Surrogate-model predictions

- o-HfO2 (Pca21, No. 29), Fe–O defect pair (Fe_i–O_i): ML-DFT-HSE06 (remark: shallow levels aren't counted) (−/2−) level's depth below the conduction band minimum 2.12 eV
- 2H-WS2 (P63/mmc), Mg on W's site next to P on W's site: ML-predicted DFT-HSE06 (remark: shallow levels aren't counted) (2−/3−) level's depth below the conduction band minimum 0.37 eV